Rough figures, taken from calculations and perturbed at random.

The (3+/2+) CTL below the CBM for Al_Hf–N_O in monoclinic HfO2 (P2_1/c, no. 14), according to approximate HSE06 hybrid DFT, is 4.96 eV.
With approximate HSE06 hybrid DFT, the E_m (3D) for interstitial Zn diffusion in AlAs (q=+2) is 0.74 eV.
Q: What is the approximate HSE06 hybrid DFT E_m (3D) for interstitial C diffusion in corundum Al2O3 (q=-2)? A: about 1.92 eV.
Next is Al_Hf–Ta_Hf in HfZrO4 (Pc, no. 7, an ordered alloy), where approximate HSE06 hybrid DFT puts the (+/0) CTL below the CBM at 4.7 eV.
